Machine-learning estimates, not calculations

At the ML-estimated HSE06 level, the S–La complex (SO–LaAl) in sapphire (alumina) shows an Eb ((La(Al)–S(O))[+] formed from La(Al)[0] + S(O)[+], > 0 is attractive) of 0.84 eV.
At the estimated HSE06 level, Ge on Zn's site next to Y on Zn's site in wurtzite ZnO [P63mc] shows an Eb ((Ge(Zn)–Y(Zn))[3+] formed from Ge(Zn)[2+] + Y(Zn)[+], > 0 is attractive) of -0.82 eV.
According to estimated HSE06, the Ga–Ga complex (GaSi–GaSi) in β-silicon nitride [P6_3/m] has an Eb (Fermi energy at the conduction band edge, > 0 is attractive) of -0.73 eV.
According to ML-estimated HSE06, vanadium at an interstitial site neighboring Re incorporated on the C sublattice in 4H-silicon carbide [P6_3mc] has an Eb (Fermi energy at mid-gap, > 0 is attractive) of 0.93 eV.
At the surrogate HSE06 level, the La–In complex (LaHf–InHf) in HZO [Pc] (ordered alloy) shows an Eb ((In(Hf)–La(Hf))[+] formed from In(Hf)[0] + La(Hf)[+], > 0 is attractive) of 0.91 eV.
According to ML-predicted HSE06, the vacancy–C complex (VAl–CO) in rhombohedral lanthanum aluminate [R-3c] has an Eb ((C(O)–V(Al))[5+] formed from C(O)[6+] + V(Al)[−], > 0 is attractive) of 5.37 eV.
According to surrogate HSE06, the Sc–Be complex (ScGa–BeGa) in monoclinic gallium oxide has an Eb (neutral pair from neutral constituents, > 0 is attractive) of 0.09 eV.
According to estimated HSE06, the N–Zn complex (N(i)–Zn(Al)) in 2H-aluminum nitride has an Eb ((Zn(Al)–N(i))[4−] formed from Zn(Al)[−] + N(i)[3−], > 0 is attractive) of -1.28 eV.
According to surrogate HSE06, a vacancy of Zn next to interstitial F in ZnTe [F-43m] has an Eb (Fermi energy at the conduction band edge, > 0 is attractive) of -0.74 eV.
At the ML-predicted HSE06 level, the Li–Cd complex (LiZn–CdZn) in IGZO [P2/m] (ordered alloy) shows an Eb ((Cd(Zn)–Li(Zn))[−] formed from Cd(Zn)[0] + Li(Zn)[−], > 0 is attractive) of 0.06 eV.
According to ML-estimated HSE06, the Na–N complex (NaBe–NO) in wurtzite beryllium oxide has an Eb (neutral pair from neutral constituents, > 0 is attractive) of 2.27 eV.
At the ML-predicted HSE06 level, the C–Mo complex (C(i)–Mo(La)) in A-lanthanum oxide shows an Eb ((Mo(La)–C(i))[3−] formed from Mo(La)[−] + C(i)[2−], > 0 is attractive) of 1.57 eV.
According to estimated HSE06, C on O's site next to In on Si's site in HfSiO4 [I41/amd] has an Eb ((C(O)–In(Si))[3+] formed from C(O)[4+] + In(Si)[−], > 0 is attractive) of 3.47 eV.
According to ML-predicted HSE06, the Co–Si complex (Co(i)–Si(Zr)) in m-zirconia has an Eb ((Si(Zr)–Co(i))[2+] formed from Si(Zr)[0] + Co(i)[2+], > 0 is attractive) of 0.97 eV.
According to surrogate HSE06, Ge on Al's site next to Na on Al's site in zinc-blende AlAs [F-43m] has an Eb (Fermi energy at mid-gap, > 0 is attractive) of 0.73 eV.
According to surrogate HSE06, the Ga–Ag complex (GaO–AgSi) in α-quartz silica has an Eb (neutral pair from neutral constituents, > 0 is attractive) of 8.23 eV.
According to surrogate HSE06, the Li–Li complex (Li(i)–Li(i)) in diamond cubic silicon [Fd-3m] has an Eb (Fermi energy at the conduction band edge, > 0 is attractive) of -0.03 eV.
According to surrogate HSE06, the F–N complex (F(i)–N(Ge)) in diamond-cubic germanium [Fd-3m] has an Eb (neutral pair from neutral constituents, > 0 is attractive) of 1.43 eV.
At the ML-predicted HSE06 level, the Na–P complex (Na(i)–P(Hf)) in monoclinic hafnium oxide [P2_1/c] shows an Eb (Fermi level at the host's own trapped hole's level, > 0 is attractive) of 0.49 eV.
According to ML-predicted HSE06, the F–Nb complex (F(i)–Nb(Ga)) in wurtzite gallium nitride [P6_3mc] has an Eb (Fermi energy at mid-gap, > 0 is attractive) of 1.36 eV.
At the ML-estimated HSE06 level, the Sc–P complex (ScSn–PO) in cassiterite (tin dioxide) shows an Eb ((P(O)–Sc(Sn))[−] formed from P(O)[0] + Sc(Sn)[−], > 0 is attractive) of 0.21 eV.
According to ML-estimated HSE06, Cu on Ga's site next to Sb on Ga's site in zinc-blende GaAs [F-43m] has an Eb ((Cu(Ga)–Sb(Ga))[0] formed from Cu(Ga)[2−] + Sb(Ga)[2+], > 0 is attractive) of 1.11 eV.
At the ML-HSE06 level, the Na–vacancy complex (Na(i)–V(Ga)) in zinc-blende gallium antimonide shows an Eb ((V(Ga)–Na(i))[0] formed from V(Ga)[−] + Na(i)[+], > 0 is attractive) of 0.51 eV.
At the ML-predicted HSE06 level, the Ge–Cl complex (GeC–ClC) in diamond (carbon) shows an Eb (Fermi energy at mid-gap, > 0 is attractive) of 0.37 eV.
At the ML-HSE06 level, the K–vacancy complex (K(i)–V(Ge)) in alpha-quartz germanium dioxide shows an Eb ((V(Ge)–K(i))[−] formed from V(Ge)[2−] + K(i)[+], > 0 is attractive) of 3.5 eV.
According to estimated HSE06, the Si–O complex (SiGa–OAs) in CuAu-I ordered InGaAs2 [P-4m2] (ordered alloy) has an Eb ((O(As)–Si(Ga))[0] formed from O(As)[+] + Si(Ga)[+] + 2 e⁻, > 0 is attractive) of 0.4 eV.
At the surrogate HSE06 level, B on Y's site next to Sr on Y's site in cubic Y2O3 [Ia-3] shows an Eb ((B(Y)–Sr(Y))[+] formed from B(Y)[2+] + Sr(Y)[−], > 0 is attractive) of 1.2 eV.
According to ML-predicted HSE06, the Ta–Cu complex (TaMo–CuMo) in molybdenite (molybdenum disulfide) [P6_3/mmc] has an Eb ((Cu(Mo)–Ta(Mo))[0] formed from Cu(Mo)[0] + Ta(Mo)[−] + h⁺, > 0 is attractive) of 0.34 eV.
According to surrogate HSE06, the Re–Hf complex (ReTi–HfTi) in anatase titanium dioxide has an Eb ((Hf(Ti)–Re(Ti))[2+] formed from Hf(Ti)[0] + Re(Ti)[2+], > 0 is attractive) of 0 eV.
According to ML-estimated HSE06, the W–Se complex (W(i)–Se(S)) in tungstenite (tungsten disulfide) [P6_3/mmc] has an Eb ((Se(S)–W(i))[0] formed from Se(S)[0] + W(i)[0], > 0 is attractive) of 0.02 eV.
According to surrogate HSE06, the Te–Ni complex (TeO–NiSc) in C-type scandium oxide has an Eb ((Ni(Sc)–Te(O))[4+] formed from Ni(Sc)[0] + Te(O)[4+], > 0 is attractive) of 1.94 eV.
At the surrogate HSE06 level, the Si–Ga complex (SiW–GaW) in 2H-tungsten diselenide shows an Eb ((Ga(W)–Si(W))[2−] formed from Ga(W)[−] + Si(W)[−], > 0 is attractive) of 0.05 eV.